Estimated by a model fitted to DFT

1. cubic TmAu(100)/trigonal CaZn₂P₂(0001) stack: ML-predicted r2SCAN+rVV10 (remark: this method failed a lab check: work of separation) separation work 2.1 J m⁻²
2. rhombohedral RbTmO₂(101̄4)/cubic GaSb(110) stack: ML-predicted r2SCAN+rVV10 separation work 0.5 J m⁻²
3. cubic Al(110)/cubic SrTl(110) stack: ML-predicted r2SCAN+rVV10 separation work 1.7 J m⁻²
4. hexagonal Zr(101̄0)/rhombohedral PtCoO₂(011̄2) stack: ML-predicted r2SCAN+rVV10 separation work 4.4 J m⁻²
5. Fm-3m CoSi2(110) on R3m GeTe(11-20): ML-predicted r2SCAN+rVV10 (remark: this method failed a lab check: work of separation) separation work 1.4 J m⁻²
6. orthorhombic Ni₂Si(101)/rhombohedral RbLaSe₂(0001) stack: ML-predicted r2SCAN+rVV10 (remark: this method failed a lab check: work of separation) separation work 0.4 J m⁻²
7. Fm-3m Cs2SnCl6(100) on Pm-3m K3OI(100): ML-predicted r2SCAN+rVV10 separation work 0.5 J m⁻²
8. P42/mnm SnO2(110) on F-43m AgI(100): ML-predicted r2SCAN+rVV10 separation work 0.9 J m⁻²
9. hexagonal YCu₅(0001)/cubic Na₂Se(111) stack: ML-predicted r2SCAN+rVV10 (remark: this method failed a lab check: work of separation) separation work 1.1 J m⁻²
10. tetragonal NbRu(110)/rhombohedral PtTe(0001) stack: ML-predicted r2SCAN+rVV10 separation work 2.4 J m⁻²
11. Pnnm PtO2(100) on F-43m ScPdSb(110): ML-predicted r2SCAN+rVV10 separation work 3.7 J m⁻²
12. Fm-3m NdTe(100) on P63/mmc V2AlC(0001): ML-predicted r2SCAN+rVV10 separation work 2.3 J m⁻²